Predictions of a model fitted to DFT for real and hypothetical materials (not simulated directly)

formula & theory & remark & electron barrier [eV] \\
\hline
Pd$_{2}$As/F-terminated diamond(100) & ML-r2SCAN with HSE06 band edges & this method failed a lab check & 1.64 \\
Ti$_{5}$Sn$_{3}$/diamond(111) & ML-r2SCAN with HSE06 band edges & this method failed a lab check & 3.90 \\
ScRu/BAs(001) & ML-r2SCAN with HSE06 band edges & this method failed a lab check & 1.09 \\
LaGe/diamond(111) & ML-r2SCAN with HSE06 band edges & this method failed a lab check & 3.95 \\
CaAl$_{2}$/β-Ga$_{2}$O$_{3}$(100) & ML-r2SCAN with HSE06 band edges & this method failed a lab check & 0.04 \\
PdAs2 on GaP(001) & ML-r2SCAN with HSE06 band edges & this method failed a lab check & 1.39 \\
Er$_{5}$Si$_{3}$/O-terminated diamond(100) & ML-r2SCAN with HSE06 band edges & this method failed a lab check; 4f levels left out & 3.52 \\
Pd$_{2}$Si/GaN(10-10) & ML-r2SCAN with HSE06 band edges & this method failed a lab check & 1.05 \\